Estimates, from a fitted model

# ML-estimated band gap [eV]; ML-estimated Debye θ [kelvin]; ML-estimated enthalpy of formation from the elements [eV per atom]; ML-estimated high-frequency dielectric constant
Lu$_{0.12}$Nd$_{0.88}$VO$_4$ 3.6 396 -3.16 3.9
Nb$_2$GePdSe$_2$O$_{14}$ 2.4 327 -1.63 3.8
Hg$_3$BiS$_4$Cl 2.1 158 -0.39 7.5
KMn$_{0.2}$Cl$_{0.8}$O$_4$ 3.1 238 -0.78 2.5
CsBS$_3$ 3.1 171 -0.86 3.7
CuGa$_{1.25}$In$_{0.75}$S$_4$ 1.7 291 -0.76 6.5
BHClN 6.3 292 -0.91 2.7
Cu$_2$GeTe$_{2.32}$S$_{0.68}$ 0.52 224 -0.21 13
Li$_3$Mo$_7$Al$_3$N$_2$O$_{32}$ 3.3 383 -2.06 3.4
NdYbS3 1.8 273 -2.28 7.3
TePd$_2$Se$_2$O$_4$ 1.8 213 -0.70 6.8
Na$_3$AlO$_3$ 4.6 498 -2.39 2.4
Ge$_{0.18}$Te$_{0.06}$Pb$_{0.94}$Se$_{0.82}$ 0.48 161 -0.39 19
YCd3P3 1.1 286 -0.63 11
SiS$_{1.7}$Se$_{0.3}$ 3.0 214 -0.82 4.3
RbSbS$_3$ 2.1 172 -0.67 5.0
H4F6IBrO 3.7 175 -1.20 2.5
YCuOS (P4/nmm) 3.0 353 -2.30 6.1
Cs2PbSe3 1.3 110 -0.92 4.8
Cs$_{0.2}$Rb$_{0.8}$GaS$_2$ 3.6 206 -1.27 3.9
Ge$_{0.37}$Sn$_{0.63}$Sb$_4$Te$_7$ 0.36 170 -0.17 46
Li$_3$Zn(AlO$_2$)$_5$ 6.7 733 -3.05 2.9
Si$_{0.3}$Ge$_{0.7}$O$_2$ 5.9 437 -2.31 2.8
Tl$_2$NiB$_4$C$_4$ 1.0 432 0.07 10
Li$_2$MnS$_4$Sn 2.5 291 -1.06 4.6
Ba3Co2O6 1.0 303 -2.26 4.7
BeS0.8O0.2 4.6 724 -1.52 4.8
BaZr$_{0.56}$Fe$_{0.44}$O$_3$ 1.9 467 -3.06 5.1
Ga$_{1.9}$Cu$_{0.1}$Se$_{2.95}$ 2.0 243 -0.78 6.7
Rb$_2$SnF$_6$ 7.6 218 -2.97 2.0
HfCu3CrTe4 0.72 195 -0.42 11
K$_6$Ag$_4$Se$_5$ 1.8 187 -0.94 4.4